Surrogate-model predictions

| Formula | Method | Remark | Result |
|---|---|---|---|
| Cu₃Al (021)/hexagonal NbN (101̄0) stack | ML-estimated r2SCAN+rVV10 | - | separation work 1.84 J/m^2 |
| Fd-3m TiW(110) [bcc (110)] on P63/mmc Er(10-11) | ML-estimated r2SCAN+rVV10 | - | separation work 3.21 J/m^2 |
| body-centered cubic W (110)/KHgF₃ (110) stack | ML-estimated r2SCAN+rVV10 | this method failed a lab check: work of separation | separation work 2.8 J/m^2 |
| Fm-3m Ir(110) on P3121 GeO2(10-10) | ML-estimated r2SCAN+rVV10 | this method failed a lab check: work of separation | separation work 3.06 J/m^2 |
| P6/mmm YSi2(11-20) on P-3m1 TiSe2(0001) | ML-estimated r2SCAN+rVV10 | - | separation work 0.67 J/m^2 |
| I4/mmm Y2BiO2(001) on Pm-3n V3Si(100) | ML-estimated r2SCAN+rVV10 | - | separation work 2.64 J/m^2 |
| LaInO₃ (001)/Sb₂Se₃ (100) stack | ML-estimated r2SCAN+rVV10 | - | separation work 0.59 J/m^2 |
| CuAu (001)/AlSb (110) stack | ML-estimated r2SCAN+rVV10 | this method failed a lab check: work of separation | separation work 1.97 J/m^2 |
| Hf₃Si₂ (111)/MgS (100) stack | ML-estimated r2SCAN+rVV10 | this method failed a lab check: work of separation | separation work 1.1 J/m^2 |
| AcOBr (001)/tetragonal GeO₂ (100) stack | ML-estimated r2SCAN+rVV10 | - | separation work 0.62 J/m^2 |
| RbI (110)/KBr (110) stack | ML-estimated r2SCAN+rVV10 | - | separation work 0.22 J/m^2 |
| CuAl (101̄)/BaAgSb (101̄2) stack | ML-estimated r2SCAN+rVV10 | this method failed a lab check: work of separation | separation work 1.51 J/m^2 |
| MnPt (001)/BaPd (111) stack | ML-estimated r2SCAN+rVV10 | - | separation work 2.26 J/m^2 |
| CuPd (110) deposited on Ta-terminated tungsten carbide-structured TaN (101̄1) | ML-estimated r2SCAN+rVV10 | this method has passed no lab check, and failed one on pairs that react | ideal work of separation (W_sep) 4.22 J/m^2 |
| Pnma NiSi(001) on P63/mmc Mg(0001) | ML-estimated r2SCAN+rVV10 | - | separation work 2.08 J/m^2 |
| AgYTe₂ (001)/Cs₂SnCl₆ (100) stack | ML-estimated r2SCAN+rVV10 | - | separation work 0.35 J/m^2 |
| Al (111) deposited on Hf-terminated SrHfO₃ (010) | ML-estimated r2SCAN+rVV10 | this method failed a lab check: a work of adhesion's change between two substrates | ideal work of separation (W_sep) 1.2 J/m^2 |
| P-3m1 Ti2O(0001) on P-6m2 WC(11-20) | ML-estimated r2SCAN+rVV10 | - | separation work 6.4 J/m^2 |
| CuAu(101) on Li2CO3(001) (zabuyelite structure) | ML-estimated r2SCAN+rVV10 | this method failed a lab check: a work of adhesion's change between two substrates | ideal work of separation (W_sep) 0.49 J/m^2 |
| LaMg (111)/Si (110) stack | ML-estimated r2SCAN+rVV10 | this method failed a lab check: work of separation | separation work 2.64 J/m^2 |
| CuAu (101) deposited on Mg-terminated KMgF₃ (001) | ML-estimated r2SCAN+rVV10 | this method failed a lab check: a work of adhesion's change between two substrates | ideal work of separation (W_sep) 0.53 J/m^2 |
| Pm-3m PrCd(100) on Cmcm Sr3Sn2O7(100) | ML-estimated r2SCAN+rVV10 | this method failed a lab check: work of separation | separation work 1.3 J/m^2 |
| LaZn₅ (0001)/GaP (110) stack | ML-estimated r2SCAN+rVV10 | this method failed a lab check: work of separation | separation work 1.56 J/m^2 |
| cubic La (100)/AgYTe₂ (001) stack | ML-estimated r2SCAN+rVV10 | this method failed a lab check: work of separation | separation work 1.33 J/m^2 |
| W(110) on Li2CO3(001) (zabuyelite structure) | ML-estimated r2SCAN+rVV10 | this method failed a lab check: a work of adhesion's change between two substrates | ideal work of separation (W_sep) 0.47 J/m^2 |
| I41/amd WB(001) on Fm-3m ScSb(100) | ML-estimated r2SCAN+rVV10 | - | separation work 1.84 J/m^2 |
| PdP₂O₆ (210)/BiI₃ (011̄2) stack | ML-estimated r2SCAN+rVV10 | - | separation work 1.03 J/m^2 |
| cubic ZrO₂ (111)/B₆As (101̄1) stack | ML-estimated r2SCAN+rVV10 | - | separation work 1.48 J/m^2 |
| P42/mnm V8N(100) on Fm-3m NbN(100) | ML-estimated r2SCAN+rVV10 | - | separation work 3.96 J/m^2 |
| V₃Sn (100)/V₃Ge (111) stack | ML-estimated r2SCAN+rVV10 | - | separation work 4.37 J/m^2 |
| V (110) deposited on B-terminated VB₂ (0001) | ML-estimated r2SCAN+rVV10 | this method has passed no lab check, and failed one on pairs that react | ideal work of separation (W_sep) 6.68 J/m^2 |
| TbAs (100)/Ta (110) stack | ML-estimated r2SCAN+rVV10 | - | separation work 2.63 J/m^2 |